Output of a DFT surrogate for materials that may not exist (not calculations).

With ML-r2SCAN, we obtain for PtMg₄Sr₅ (#123) a reflectance (550 nm) of 55.1 %.
With ML-r2SCAN, we obtain for Ir₂Ba₆Ge (#162) a reflectance (550 nm) of 37.4 %.
With ML-r2SCAN, we obtain for Ag₂CrLa (#63) a reflectance (550 nm) of 54.4 %.
Calculations on Ta4Ti2Nb2Mo18Rh (P-1) with ML-r2SCAN yield a reflectance (550 nm) of 59.9 %.
Calculations on Zn₂PtLaSi (#44) with ML-r2SCAN yield a reflectance (550 nm) of 48.7 %.
With ML-r2SCAN, we obtain for GaAuSc₄ (#11) a reflectance (550 nm) of 49.6 %.
With ML-r2SCAN, we obtain for PMnAl₂ (#63) a reflectance (550 nm) of 51.2 %.
With ML-r2SCAN, we obtain for L21 GaPd₂Sc a reflectance (550 nm) of 35.1 %.
Calculations on Dy2TbMgO (P4/mmm) with ML-r2SCAN yield a reflectance (550 nm) of 54.5 %.
With ML-r2SCAN, we obtain for In₂AgBaGe (#107) a reflectance (550 nm) of 56.8 %.
With ML-r2SCAN, we obtain for MgTa₆B₁₈Au₂ (#2) a reflectance (550 nm) of 54.1 %.
Calculations on Y2NbPt4Ge3 (P-4m2) with ML-r2SCAN yield a reflectance (550 nm) of 46.1 %.
Calculations on CaHgRh (P63/mmc) with ML-r2SCAN yield a reflectance (550 nm) of 55.3 %.
With ML-r2SCAN, we obtain for AlZn₂Rh₄Si (#123) a reflectance (550 nm) of 48.9 %.
With ML-r2SCAN, we obtain for Ir₄Ca₃Ge₄ (#71) a reflectance (550 nm) of 53.1 %.
With ML-r2SCAN, we obtain for NbH (Cccm) a reflectance (550 nm) of 53.2 %.